Estimated by a model fitted to DFT

## θ-Al2O3 (C2/m, no. 12), nearest-neighbor Be_{Al}–Fe_{Al} pair
surrogate HSE06 results
binding energy Eb (positive means attraction) for neutral pair from neutral constituents: 0.51 eV

## monoclinic HfO2, nearest-neighbor As_{Hf}–Nb_{Hf} pair
ML-HSE06 results
binding energy Eb (positive means attraction) for (As_{Hf}-Nb_{Hf})⁴⁻ formed from As_{Hf}³⁻ + Nb_{Hf}⁻: -0.27 eV

## 4H-SiC, nearest-neighbor Mo_{C}–C_{i} pair
surrogate HSE06 results
binding energy Eb (positive means attraction) for (Mo_{C}-C_{i})⁺ formed from Mo_{C}⁺ + C_{i}⁰: 1.69 eV

## monoclinic ZrO2 (P21/c), Sn on Zr's site next to a vacancy of O
ML-HSE06 results
binding energy Eb (positive means attraction) for (Sn_{Zr}-v_{O})⁰ formed from Sn_{Zr}⁰ + v_{O}⁰: 1.98 eV

## diamond cubic Si (Fd-3m, no. 227), nearest-neighbor Al_{Si}–Sr_{Si} pair
ML-estimated HSE06 results
binding energy Eb (positive means attraction) for EF at the VBM: 1.56 eV

## alpha-quartz SiO2, nearest-neighbor Al_{Si}–Li_{Si} pair
surrogate HSE06 results
remark: shallow levels aren't counted
(+/0) donor level above the valence band: 1.24 eV

## wurtzite AlN (P63mc), Sr on Al's site next to interstitial Be
ML-estimated HSE06 results
binding energy Eb (positive means attraction) for neutral pair from neutral constituents: 3.22 eV